At the ML-r2SCAN level, Li4TiO4 (space group P-1) shows a mean electron effective mass of 5.4 electron masses.
According to ML-r2SCAN, Lu3Sb5Te12 (space group I-43m) has a mean electron effective mass of 0.58 electron masses.
At the ML-r2SCAN+rVV10 level, AgP4S3Cl (space group P-1) shows a mean electron effective mass of 1.83 electron masses.
According to ML-r2SCAN, CuCrNbS4 (copper chromium niobium sulfide) (space group Cm) has a mean electron effective mass of 1.02 electron masses.
According to ML-r2SCAN, Ba3Y2S6 (barium yttrium sulfide) (space group I4/mmm) has a mean electron effective mass of 0.68 electron masses.
At the ML-r2SCAN+rVV10 level, C16H22Np10O10 (space group P-1) shows a mean electron effective mass of 17.6 electron masses.
According to ML-r2SCAN, K3Zn2HF6 (space group I4/mmm) has a mean electron effective mass of 0.60 electron masses.
According to ML-r2SCAN, K2Y2Ti3O10 (potassium yttrium titanium oxide) (space group P6322) has a mean electron effective mass of 1.31 electron masses.